Surrogate-model predictions:

Crystal; Functional; Remark; Electron Schottky barrier [eV]
hexagonal Hf (0001)/monoclinic Sc2Si2O7 (110); ML-r2SCAN+rVV10 with HSE06 band edges; this method failed a lab check; 1.09
orthorhombic ScSi (010)/hexagonal MoSe2 (0001); ML-r2SCAN+rVV10 with HSE06 band edges; this method failed a lab check; 0.36